Machine-learning estimates, not calculations

Within ML-predicted HSE06, Ge at a site normally held by La with a single O vacancy as its nearest neighbour in rhombohedral LaAlO3 (R-3c) is found to have a binding energy (attraction positive) for Ge_La(-1) + v_O(+1) → Ge_La–v_O(0) of 0.84 eV.
One Mo atom in place of a host Ga atom in the first coordination shell of Al on the Ga sublattice in β-Ga2O3 was studied in surrogate HSE06, where its binding energy (positive if they attract) (Al_Ga(0) + Mo_Ga(+3) → Al_Ga–Mo_Ga(+3)) equals -0.08 eV.
Within ML-HSE06, substitutional tantalum on the silicon sublattice beside substitutional bismuth on the carbon sublattice in 4H-SiC is found to have a complex binding energy with E_F at the conduction band's bottom of 0.85 eV.
Within ML-predicted HSE06, the 1NN complex of Nb occupying one Zr site with Nb on the Zr sublattice in monoclinic ZrO2 (P21/c) is found to have a binding energy with the Fermi level at the host's own trapped hole's level of -0.08 eV.
Within surrogate HSE06, the C interstitial with one Ga atom in place of a host C atom as its nearest neighbour in diamond (C) is found to have a fixed-charge binding energy for Ga_C(-1) + C_i(0) → Ga_C–C_i(-1) of 1.52 eV.
Within ML-predicted HSE06, O replacing a Si atom paired with an extra, interstitial Cl atom in diamond cubic Si (Fd-3m) is found to have a fixed-charge binding energy (q = +1) of 2.08 eV.
Within ML-HSE06, the Cl_O-In_Zn pair in wurtzite ZnO is found to have a defect-pair binding energy for Cl_O(+1) + In_Zn(+1) → Cl_O–In_Zn(+2) of -0.79 eV.
Within estimated HSE06, Ga on In's site next to Sb on In's site in zinc-blende InP (F-43m) is found to have an energy lowering upon pairing, Ga_In(0) + Sb_In(+1) → Ga_In–Sb_In(+1) of 0.04 eV.
Within estimated HSE06, an interstitial Mn atom and a single Cu interstitial on neighbouring sites in monoclinic HfO2 (P21/c) is found to have an energy lowering upon pairing, Cu_i(+1) + Mn_i(+2) → Cu_i–Mn_i(+3) of -0.03 eV.
Within ML-predicted HSE06, Si on Zr's site next to interstitial N in HfZrO4 (Pc) (an ordered alloy) is found to have an energy lowering upon pairing, Si_Zr(0) + N_i(+3) → Si_Zr–N_i(+3) of 2.27 eV.
The Zr_La-Cu_i complex in hexagonal La2O3 was studied in ML-predicted HSE06, where its binding energy (positive if they attract) (Zr_La(+1) + Cu_i(-1) → Zr_La–Cu_i(0)) equals 0.79 eV.
The Ge_Sn-Na_Sn pair in α-SnO (P4/nmm) was studied in estimated HSE06, where its energy lowering upon pairing, Ge_Sn(0) + Na_Sn(-1) → Ge_Sn–Na_Sn(-1) equals 0.08 eV.
Within ML-estimated HSE06, a single F interstitial directly beside a single Ni interstitial in germanium is found to have a binding energy of the neutral pair of 0.27 eV.
A complex of As on the Ga site and a Ti_Ga substitution in zinc-blende GaAs (F-43m) was studied in surrogate HSE06, where its neutral-state association energy equals 0.21 eV.
Within ML-HSE06, P on Ge's site next to Sr on Ge's site in rutile GeO2 is found to have an energy gain upon P_Ge(+1) + Sr_Ge(-1) → P_Ge–Sr_Ge(0) of 1.23 eV.
Within surrogate HSE06, a complex of one N atom in place of a host O atom and interstitial Cu at nearest-neighbour separation in quartz (SiO2) (P3221) is found to have a binding energy (positive if they attract) (N_O(-1) + Cu_i(-1) → N_O–Cu_i(-2)) of -0.25 eV.